# Estimates from a network trained on simulations for possibly hypothetical materials (not simulated directly)

Compound & Symmetry & Functional & Estimated bandgap [eV] \\
\hline
Np₂S & P4/nmm & ML-r²SCAN+rVV10 & 0.00 \\
Sr₂MgSi₂ & P4/mbm & ML-r2SCAN & 0.00 \\
Be₆RhAl & Amm2 & ML-r2SCAN & 0.00 \\
NaLa₂BiSe₆ & P2₁/c & ML-r2SCAN & 0.87 \\
NaCaNb₂O₆F & Imma & ML-r2SCAN & 3.17 \\
NaP₂S₄ & P1̄ & ML-r2SCAN & 2.56 \\
K8Ba4Y4Se11SI3Br & Pm & ML-r2SCAN & 2.44 \\
Hf3Ti4BCS4 & P-1 & ML-r2SCAN & 0.00 \\
Li2NiO2 & P43212 & ML-r2SCAN & 1.87 \\
Na2BaNb2O7 & I4/mmm & ML-r²SCAN+rVV10 & 1.97 \\
Ti₁₂O₂₃(O₂) & Cm & ML-r2SCAN & 2.38 \\
CaTi₃N₄ & P6₃/mmc & ML-r2SCAN & 0.00 \\